Estimates for ideal, clean interfaces

VP(10-10) (P6_3/mmc)/TaRuSb(100) (F-43m); ML-r2SCAN+rVV10 (remark: this method failed a lab check: work of separation); work of separation: 2.8 J/m²
KYS2(0001) (R-3m)/YPO4(100) (I4_1/amd); ML-r2SCAN+rVV10; work of separation: 0.3 J/m²
MoP2(010) (Cmc2_1)/TaSb2(001) (C2/m); ML-r2SCAN+rVV10; work of separation: 2.3 J/m²
CoGe(100) (C2/m)/Bi4Se3(0001) (R-3m); ML-r2SCAN+rVV10; work of separation: 0.9 J/m²
P6322 Ni3N(10-11) on P63/mmc WSe2(0001); ML-r2SCAN+rVV10 (remark: this method failed a lab check: work of separation); work of separation: 1.4 J/m²
Ta2B(001) (I4/mcm)/LiBr(100) (Fm-3m); ML-r2SCAN+rVV10 (remark: this method failed a lab check: work of separation); work of separation: 0.4 J/m²
Ba5Ta4O15(0001) (P-3m1)/BaCu2O2(100) (I4_1/amd); ML-r2SCAN+rVV10; work of separation: 1 J/m²
V3Sn(110) (Pm-3n)/LaYO3(001) (Pnma); ML-r2SCAN+rVV10 (remark: this method failed a lab check: work of separation); work of separation: 2.4 J/m²
YPd3(110) (Pm-3m)/CuAu3(100) (Pm-3m); ML-r2SCAN+rVV10; work of separation: 3.2 J/m²
P213 RhSi(110) on P63/mmc Co(0001); ML-r2SCAN+rVV10; work of separation: 3.7 J/m²
NdCd(110) (Pm-3m)/LaAlO3(110) (Pm-3m); ML-r2SCAN+rVV10 (remark: this method failed a lab check: work of separation); work of separation: 1.9 J/m²
KAuO2(001) (Pmmm)/GdGaO3(001) (Pnma); ML-r2SCAN+rVV10; work of separation: 0.4 J/m²
PbZrO3(100) (Pbam)/CsPbCl3(110) (Pm-3m); ML-r2SCAN+rVV10; work of separation: 0.4 J/m²
Os(10-10) (P6_3/mmc)/Ti6Ge5(010) (Ibam); ML-r2SCAN+rVV10; work of separation: 4.8 J/m²
SrNbO3(100) (Pnma)/ZnSnAs2(110) (I-42d); ML-r2SCAN+rVV10 (remark: this method failed a lab check: work of separation); work of separation: 1.6 J/m²
Hf3Al3C5(0001) (P6_3/mmc)/TiTc(111) (Pm-3m); ML-r2SCAN+rVV10; work of separation: 3.7 J/m²
Re(10-10) (P6_3/mmc)/BaTe3(100) (P-42_1m); ML-r2SCAN+rVV10 (remark: this method failed a lab check: work of separation); work of separation: 2.4 J/m²
MgAu(111) (Pm-3m)/WB2(0001) (P6_3/mmc); ML-r2SCAN+rVV10; work of separation: 3.1 J/m²
W2C(010) (Pbcn)/Li2S(111) (Fm-3m); ML-r2SCAN+rVV10 (remark: this method failed a lab check: work of separation); work of separation: 1.6 J/m²
TiRe(100) (Pm-3m)/MgSiAs2(001) (I-42d); ML-r2SCAN+rVV10 (remark: this method failed a lab check: work of separation); work of separation: 3.7 J/m²
Fd-3m LaRu2(110) on Fm-3m Co2MnSi(110); ML-r2SCAN+rVV10; work of separation: 3.9 J/m²
Pm-3m Ti3InN(110) on P63/mmc AgAlO2(10-10); ML-r2SCAN+rVV10 (remark: this method failed a lab check: work of separation); work of separation: 3.4 J/m²
Ag2BaSnS4(001) (I222)/HfO2(100) (Pca2_1); ML-r2SCAN+rVV10; work of separation: 0.7 J/m²
P6/mmm YCo5(0001) on Fm-3m InTe(110); ML-r2SCAN+rVV10; work of separation: 2.2 J/m²
R32 Ni3Se2(11-20) on I4/mcm Ni2B(101); ML-r2SCAN+rVV10; work of separation: 3.6 J/m²
Pnma Ru2Si(001) on Im-3m V(100); ML-r2SCAN+rVV10; work of separation: 5 J/m²
Pm-3m TaIr3(110) on F-43m InSb(110); ML-r2SCAN+rVV10 (remark: this method failed a lab check: work of separation); work of separation: 3.1 J/m²
CdF2(111) (Fm-3m)/ZnS(0001)B (P6_3mc); ML-r2SCAN+rVV10; work of separation: 1.1 J/m²
KO(110) (Cmce)/SnO2(110) (P4_2/mnm); ML-r2SCAN+rVV10; work of separation: 1.6 J/m²
R-3c Ni3C(01-12) on P42/mnm Ti2N(111); ML-r2SCAN+rVV10; work of separation: 4.2 J/m²
NiSb(0001) (P6_3/mmc)/LiZnN(100) (F-43m); ML-r2SCAN+rVV10 (remark: this method failed a lab check: work of separation); work of separation: 1.9 J/m²
RuB2(001) (Pmmn)/Ba2ZrO4(001) (I4/mmm); ML-r2SCAN+rVV10 (remark: this method failed a lab check: work of separation); work of separation: 1.3 J/m²